Properties predicted by machine learning for known or invented materials (not simulated directly):

Y$_{2}$CuTcNi in P3m1 by ML-r²SCAN → interband ε2 (0.75 eV) 52
PdTiIr in P-62m by ML-r²SCAN → interband ε2 (0.75 eV) 36.7
ScZrRuPd in F-43m by ML-r²SCAN → interband ε2 (0.75 eV) 41.6
Pd6NiAl in Cmmm by ML-r²SCAN → interband ε2 (0.75 eV) 66
Zr$_{3}$Sb$_{4}$ in I-43d by ML-r2SCAN+rVV10 → interband ε2 (0.75 eV) 37.6
Co2Ta3 in R-3m by ML-r²SCAN → interband ε2 (0.75 eV) 61
Ti2Pt5Ge in Cm by ML-r²SCAN → interband ε2 (0.75 eV) 37.6
La6Zn8As3Pt27 in P-3m1 by ML-r²SCAN → interband ε2 (0.75 eV) 49.2
Ag6GaAl in Cmmm by ML-r²SCAN → interband ε2 (0.75 eV) 43.4
La$_{2}$Ni$_{4}$GeAs$_{3}$ in P-4m2 by ML-r²SCAN → interband ε2 (0.75 eV) 34.5
Sc3Mg3PtGe2 in P-62m by ML-r²SCAN → interband ε2 (0.75 eV) 26.8
La$_{3}$CrSe$_{2}$ in Immm by ML-r2SCAN+rVV10 → interband ε2 (0.75 eV) 23.2